Machine-learning estimates, not calculations

compound	theory	remark	work of separation [J/m²]
Ta2Si(211)/CrB(111) interface	estimated r2SCAN+rVV10	-	4.78
P21/m Ta2Se3(10-1) on Pn-3m Cu2O(110)	estimated r2SCAN+rVV10	this method failed a lab check: work of separation	0.88
NiAl(110)/RbLuSe2(11-20) interface	estimated r2SCAN+rVV10	this method failed a lab check: work of separation	0.75
PaAs2(001)/Cr5B3(112) interface	estimated r2SCAN+rVV10	-	3.14
bcc W(110)/TiSi(110) interface	estimated r2SCAN+rVV10	-	4.01
Ti3Al(0001)/TiB(101) interface	estimated r2SCAN+rVV10	-	4.57
P63/mmc Zn(0001) on P-6m2 ZrTe(10-10)	estimated r2SCAN+rVV10	-	0.58
Pb(111)/tugarinovite-structured WO2(111) stack	estimated r2SCAN+rVV10	this method has passed no lab check, and failed one on pairs that react	0.76
PdSb2(100)/Na(100) interface	estimated r2SCAN+rVV10	-	1.15
cubic PbTiO3(110)/AlP(110) interface	estimated r2SCAN+rVV10	-	2.07
YSe(100)/Ir3Ge7(100) interface	estimated r2SCAN+rVV10	-	2.01
CuS2(110)/Li2Se(110) interface	estimated r2SCAN+rVV10	this method failed a lab check: work of separation	0.96
hexagonal La(0001)/SnTe(100) interface	estimated r2SCAN+rVV10	this method failed a lab check: work of separation	1.81
MgB2(10-11)/MoP(0001) interface	estimated r2SCAN+rVV10	-	4.72
Pb(110)/Zr3Al3C5(0001) interface	estimated r2SCAN+rVV10	-	1.4
TaB(010)/Ca3SiO(001) interface	estimated r2SCAN+rVV10	this method failed a lab check: work of separation	1.6
Sb(0001)/AgScSe2(10-10) interface	estimated r2SCAN+rVV10	this method failed a lab check: work of separation	0.42
Fm-3m Pb(111) on F-43m InP(100)	estimated r2SCAN+rVV10	this method failed a lab check: work of separation	1.21
Pd7Se2(10-1)/LuIr2(100) interface	estimated r2SCAN+rVV10	-	3.72
Ni(100)/NiCl2(0001) interface	estimated r2SCAN+rVV10	this method failed a lab check: work of separation	0.37
SnO(001)/YCuS2(101) interface	estimated r2SCAN+rVV10	-	0.53
Ce(111)/SiO2(101) (α-cristobalite type) stack	estimated r2SCAN+rVV10	this method failed a lab check: a work of adhesion's change between two substrates	0.6
Pd(111)/AlB2(10-11) interface	estimated r2SCAN+rVV10	-	4.06
Ta(110)/Os(10-10) interface	estimated r2SCAN+rVV10	-	6.61